Neural-network predictions for materials that may not exist (not first-principles results).

ML-HSE06+D3 run on Mg7In14Ga2Te5Se28 (R-3m) finished: predicted E_g = 0.44 eV
ML-r2SCAN run on SrMg11Pd (#12), strontium–magnesium anti-site defect pair, charge: 0 finished: energy cost of swapping two nearby atoms = 0.99 eV
ML-revTPSS run on Nb5IrPt4 (#166) finished: formation energy from the elements = -0.62 eV atom⁻¹
ML-r²SCAN+rVV10 run on BaAl3B2P5 (#3) (remark: without LO-TO splitting) finished: maximum zone-center phonon frequency (no LO-TO splitting) = 771 cm^-1
ML-HSE06+SOC run on junction between AlAs and In0.0625Ga0.9375As0.875P0.125 on GaAs(110) (remark: this method failed a lab check) finished: VBO (AlAs − In0.0625Ga0.9375As0.875P0.125) = -0.55 eV
ML-r2SCAN run on MnRu4Al3 (#123), (001)-oriented surface finished: surface formation energy = 2.77 J m-2
ML-r²SCAN+rVV10 run on amorphous Ge21Si23Se56 (remark: a learned potential made the glass) finished: energy of formation from the elements = -0.25 eV atom⁻¹
ML-r²SCAN+rVV10 run on PtAsS4 (P4/nmm) finished: bulk elastic modulus = 37.2 GPa
ML-r²SCAN+rVV10 with HSE06 band edges run on Pt(001)/scheelite-type HfGeO4(112) stack finished: φ_Bn = 3.30 eV
ML-r2SCAN run on Sr4VCoO10 (#19) finished: bulk elastic modulus = 86 GPa
ML-r2SCAN run on Sr15La10Si21Au14 (C2/m), (131) surface finished: work function φ = 3.22 eV
ML-r²SCAN+rVV10 run on Ba3MgUS6 (#167) finished: formation energy from the elements = -2.21 eV atom⁻¹
ML-r²SCAN+rVV10 with HSE06 band edges run on Ag(110)/single-layer antimonene (remark: this method failed a lab check) finished: φ_Bn = 0.60 eV
ML-r²SCAN+rVV10 run on Zr2Be2I (#194), (10-13)-oriented surface finished: work function φ = 3.67 eV
ML-r²SCAN with HSE06 band edges run on ErPt2 on top of c-BN(110) (remark: this method failed a lab check; 4f levels left out) finished: φ_Bn = 2.63 eV
ML-r²SCAN+rVV10 run on Au(111) on WO3(−101) (monoclinic tungsten trioxide structure) (remark: this method failed a lab check) finished: ideal work of separation = 0.37 J m-2
ML-r²SCAN+rVV10 with HSE06 band edges run on Na3SnPSe7 (#2), arsenic dopant on a selenium site (remark: further charges may be stable) finished: (+/0) thermodynamic transition level above the valence band edge = 0.70 eV
ML-r²SCAN, from the Fermi surface run on NbFeRhPt (P-1) finished: mean plasma energy ħω_p = 4.14 eV
ML-HSE06 run on CaSiO3 (calcium metasilicate) (#15), nitrogen dopant on an oxygen site (remark: further charges may be stable) finished: acceptor ionization energy (0/-) = 2.23 eV
ML-DD-r²SCANH with spin-orbit coupling run on Cs4As2O7 (#156) finished: predicted E_g = 7.60 eV
ML-r2SCAN run on K3Zn2F7 (#36) finished: formation energy from the elements = -2.85 eV atom⁻¹
ML-r2SCAN run on Ti3VCo2 (#227) finished: predicted E_g = 0.00 eV
ML-r2SCAN run on La2Ir3Sb4 (#62) finished: formation energy from the elements = -0.84 eV atom⁻¹
ML-HSE06+SOC run on In0.375Ga0.625As/In0.5Al0.5As0.625P0.375 on InP(001) (remark: this method failed a lab check) finished: VBO (In0.375Ga0.625As − In0.5Al0.5As0.625P0.375) = 0.41 eV